Machine-learning estimates, not calculations

* Pnma Nb2C(201) deposited on I4/mmm Ba2ZrO4(001): ML-estimated r2SCAN+rVV10 (remark: this method failed a lab check: work of separation) work of separation 1.17 J/m²
* R-3c LaCuO3(11-20) deposited on P6_3/mmc Ti3SiC2(0001): ML-estimated r2SCAN+rVV10 work of separation 7.57 J/m²
* I4/mmm Gd2BiO2(001) deposited on I4/mmm TiAl3(001): ML-estimated r2SCAN+rVV10 work of separation 3.06 J/m²
* P4/mbm Ta3B2(100) deposited on I4/m Zr5Te4(110): ML-estimated r2SCAN+rVV10 work of separation 2.05 J/m²
* Fd-3m YIr2(111) deposited on Pn-3m Cu2O(111): ML-estimated r2SCAN+rVV10 (remark: this method failed a lab check: work of separation) work of separation 3.19 J/m²
* Fd-3m ZrW2(110) on I-42d CuInS2(110): ML-estimated r2SCAN+rVV10 (remark: this method failed a lab check: work of separation) work of separation 3.28 J/m²
* P6_3/mmc NiSb(10-11) deposited on P4/nmm LaSF(001): ML-estimated r2SCAN+rVV10 (remark: this method failed a lab check: work of separation) work of separation 1.23 J/m²
* interface between AgMg(110) and ZnF2(110): ML-estimated r2SCAN+rVV10 (remark: this method failed a lab check: a work of adhesion's change between two substrates) work of separation 1.05 J/m²
* P-3m1 CaMg2As2(0001) on P-3m1 HfSe2(0001): ML-estimated r2SCAN+rVV10 work of separation 0.48 J/m²
* Fm-3m Rh(100) deposited on Fd-3m LaRh2(111): ML-estimated r2SCAN+rVV10 work of separation 3.68 J/m²
* P-3m1 Ti2O(0001) on I4/mmm Ba4As2O(001): ML-estimated r2SCAN+rVV10 (remark: this method failed a lab check: work of separation) work of separation 1.49 J/m²
* P63mc CdSe(11-20) on Pnma CuSbS2(001): ML-estimated r2SCAN+rVV10 work of separation 0.27 J/m²
* Pmmn RuB2(110) deposited on Cmcm ZrSi(010): ML-estimated r2SCAN+rVV10 work of separation 3.41 J/m²
* R32 Ni3S2(01-12) deposited on Im-3m Mo(110): ML-estimated r2SCAN+rVV10 work of separation 3.87 J/m²
* P2_13 CoSi(110) deposited on P4_2/mnm TaO2(100): ML-estimated r2SCAN+rVV10 work of separation 1.21 J/m²
* I4/mcm Nb5Si3(101) deposited on Pnna BiTaO4(010): ML-estimated r2SCAN+rVV10 (remark: this method failed a lab check: work of separation) work of separation 2.42 J/m²
* Fd-3m Pd13Te3(111) deposited on R-3m Bi2Te2Se(0001): ML-estimated r2SCAN+rVV10 (remark: this method failed a lab check: work of separation) work of separation 1.47 J/m²
* Fm-3m Au(100) deposited on Fm-3m Co2MnSn(100): ML-estimated r2SCAN+rVV10 work of separation 3.76 J/m²
* Fm-3m PbSe(100) deposited on P-31m CdAs2O6(10-10): ML-estimated r2SCAN+rVV10 work of separation 0.73 J/m²
* Im-3m W(110) deposited on I-42d CuInS2(101): ML-estimated r2SCAN+rVV10 (remark: this method failed a lab check: work of separation) work of separation 2.61 J/m²
* I4_1/a ZrGeO4(001) deposited on Pm-3m Ca3SnO(100): ML-estimated r2SCAN+rVV10 work of separation 1.36 J/m²
* Pnnm Pd2B(101) deposited on P6_3/mmc V2AlC(0001): ML-estimated r2SCAN+rVV10 work of separation 4.74 J/m²
* Pm-3m LiTl(111) deposited on Fm-3m CoSi2(111): ML-estimated r2SCAN+rVV10 work of separation 1.78 J/m²
* Pm-3m TiIr3(110) on Fm-3m LaH2(111): ML-estimated r2SCAN+rVV10 work of separation 3.15 J/m²